Task: estimate the ML-DFT (r2SCAN) result for monoclinic Li8Te2O9 (P2/c).
Answer: band gap pressure coefficient 3 meV/GPa

Task: estimate the ML-r2SCAN+rVV10 result for SrSb2F12 (P-1).
Answer: band gap pressure coefficient -5 meV/GPa

Task: estimate the ML-r2SCAN+U result for monoclinic SrMgVF6 (C2/c).
Answer: band gap pressure coefficient 35 meV/GPa

Q: What does ML-DFT (r2SCAN) give for Au2In2TeSe3 (C2)?
A: The band gap pressure coefficient is -22 meV/GPa.

Task: estimate the ML-r2SCAN+rVV10 result for triclinic HgC2NH2Br2 (P-1).
Answer: band gap pressure coefficient -131 meV/GPa

Q: What does ML-DFT (r2SCAN) give for orthorhombic Na2Tm3AgGe3O12 (Pnma) (remark: 4f levels left out)?
A: The band gap pressure coefficient is 9 meV/GPa.

Q: What does ML-DFT (r2SCAN) give for monoclinic C6H12N2S2 (P21/c)?
A: The band gap pressure coefficient is -46 meV/GPa.

Q: What does ML-DFT (r2SCAN) give for hexagonal LiC3O3N3H3Cl (P63/mmc)?
A: The band gap pressure coefficient is -5 meV/GPa.